According to ML-r2SCAN+rVV10 with HSE06 band edges, P63/mmc SrIn2P2(0001) on F-43m GaAs(110) has a VBO (SrIn2P2 − GaAs) of 0.31 eV.
At the ML-r2SCAN+rVV10 with HSE06 band edges level, a cubic lithium oxide (111)/cubic beryllium telluride (100) stack shows a VBO (Li2O − BeTe) of -2.69 eV.
At the ML-r2SCAN+rVV10 with HSE06 band edges level, an orthorhombic LiC(101)/tetragonal CZTS(001) stack, coincidence cell 2 shows a VBO (LiC − Cu2ZnSnS4) of -2.49 eV.
According to ML-r2SCAN+rVV10 with HSE06 band edges, P42/mnm SnO2(100) on Pbcm PbO(100), fit 2 has a VBO (SnO2 − PbO) of -2.81 eV.
At the ML-r2SCAN+rVV10 with HSE06 band edges level, a cubic lead selenide (110)/cubic thallium bromide (110) stack shows a VBO (PbSe − TlBr) of 1.27 eV.
According to ML-r2SCAN+rVV10 with HSE06 band edges, a cubic strontium zirconate (110)/cubic barium stannate (110) stack, coincidence cell 2 has a VBO (SrZrO3 − BaSnO3) of 0.26 eV.
According to ML-r2SCAN+rVV10 with HSE06 band edges, a cubic cadmium selenide (110)/rhombohedral zinc hexafluorostannate (11-20) stack has a VBO (CdSe − ZnSnF6) of 4.46 eV.
At the ML-r2SCAN+rVV10 with HSE06 band edges level, a monoclinic magnesium molybdate (110)/tetragonal CZTS(001) stack, coincidence cell 2 shows a VBO (MgMoO4 − Cu2ZnSnS4) of -3.17 eV.
According to ML-r2SCAN+rVV10 with HSE06 band edges, a cubic calcium fluoride (111)/cubic rubidium sulfide (110) stack has a VBO (CaF2 − Rb2S) of -4.81 eV.
At the ML-r2SCAN+rVV10 with HSE06 band edges level, a cubic potassium magnesium fluoride (100)/tetragonal KAgO(110) stack shows a VBO (KMgF3 − KAgO) of -3.77 eV.
According to ML-r2SCAN+rVV10 with HSE06 band edges, a tetragonal magnesium antimonate (100)/cubic ruthenium disulfide (100) stack has a VBO (MgSb2O6 − RuS2) of -1.97 eV.
At the ML-r2SCAN+rVV10 with HSE06 band edges level, a cubic boron nitride (100)/monoclinic strontium metasilicate (10-1) stack shows a VBO (BN − SrSiO3) of 2.31 eV.
According to ML-r2SCAN+rVV10 with HSE06 band edges, a tetragonal Ag2BaGeS4(001)/cubic barium stannate (100) stack has a VBO (Ag2BaGeS4 − BaSnO3) of 2.24 eV.
According to ML-r2SCAN+rVV10 with HSE06 band edges, a tetragonal gold(I) bromide (001)/tetragonal tin dioxide (100) stack has a VBO (AuBr − SnO2) of 2.91 eV.
At the ML-r2SCAN+rVV10 with HSE06 band edges level, a cubic SnF3(100)/cubic copper tantalum sulfide (100) stack shows a VBO (SnF3 − Cu3TaS4) of -2.09 eV.
According to ML-r2SCAN+rVV10 with HSE06 band edges, a cubic strontium sulfide (100)/rhombohedral gallium borate (10-11) stack has a VBO (SrS − GaBO3) of 2.82 eV.
At the ML-r2SCAN+rVV10 with HSE06 band edges level, an orthorhombic Mg2PN3(100)/orthorhombic germanium selenide (100) stack shows a VBO (Mg2PN3 − GeSe) of -0.76 eV.
According to ML-r2SCAN+rVV10 with HSE06 band edges, I-42d MgGeAs2(110) on R-3m CuAlO2(01-12) has a VBO (MgGeAs2 − CuAlO2) of 1.15 eV.
According to ML-r2SCAN+rVV10 with HSE06 band edges, an orthorhombic barium iodide (100)/tetragonal copper zinc germanium selenide (001) stack has a VBO (BaI2 − Cu2ZnGeSe4) of -2.15 eV.
At the ML-r2SCAN+rVV10 with HSE06 band edges level, an orthorhombic palladium tetrafluoride (110)/hexagonal molybdenum ditelluride (0001) stack shows a VBO (PdF4 − MoTe2) of -1.63 eV.
According to ML-r2SCAN+rVV10 with HSE06 band edges, a rhombohedral calcium stannate (0001)/monoclinic zinc metasilicate (100) stack has a VBO (CaSnO3 − ZnSiO3) of -0.11 eV.
At the ML-r2SCAN+rVV10 with HSE06 band edges level, a hafnium oxide (210) [Pca21]/rhombohedral NaTmS2(10-14) stack (remark: 4f levels left out) shows a VBO (HfO2 − NaTmS2) of -1.98 eV.
At the ML-r2SCAN+rVV10 with HSE06 band edges level, Pnma SrZrO3(001) on I-42d ZnCN2(110) shows a VBO (SrZrO3 − ZnCN2) of -0.79 eV.
At the ML-r2SCAN+rVV10 with HSE06 band edges level, Ibam Ba2ZnBi2(110) on I41/amd HfSiO4(100) shows a VBO (Ba2ZnBi2 − HfSiO4) of 5.80 eV.
According to ML-r2SCAN+rVV10 with HSE06 band edges, an orthorhombic silicon diselenide (010)/orthorhombic barium germanate (001) stack has a VBO (SiSe2 − BaGeO3) of 0.57 eV.
According to ML-r2SCAN+rVV10 with HSE06 band edges, an orthorhombic strontium pyrotantalate (010)/orthorhombic SrSi6N8(100) stack has a VBO (Sr2Ta2O7 − SrSi6N8) of -1.97 eV.
At the ML-r2SCAN+rVV10 with HSE06 band edges level, a rhombohedral indium monoselenide (0001)/silicon carbide (100) [F-43m] stack, coincidence cell 2 shows a VBO (InSe − SiC) of 1.30 eV.
At the ML-r2SCAN+rVV10 with HSE06 band edges level, an orthorhombic calcium titanate (100)/monoclinic lanthanum disilicate (001) stack shows a VBO (CaTiO3 − La2Si2O7) of 0.11 eV.
According to ML-r2SCAN+rVV10 with HSE06 band edges, an orthorhombic SrCaSi(001)/hexagonal tungsten disulfide (0001) stack has a VBO (SrCaSi − WS2) of 1.01 eV.
According to ML-r2SCAN+rVV10 with HSE06 band edges, a cubic barium stannate (110)/tetragonal barium orthoplumbate (112) stack has a VBO (BaSnO3 − Ba2PbO4) of -0.65 eV.
According to ML-r2SCAN+rVV10 with HSE06 band edges, a hexagonal molybdenum disulfide (0001)/tetragonal copper gallium sulfide (101) stack has a VBO (MoS2 − CuGaS2) of -0.07 eV.
According to ML-r2SCAN+rVV10 with HSE06 band edges, a rhombohedral LiRhO2(0001)/tetragonal copper indium sulfide (110) stack has a VBO (LiRhO2 − CuInS2) of -0.20 eV.